Estimates, from a fitted model

For TaNdS0.6O3.4: ML-estimated high-frequency relative permittivity ≈ 4.4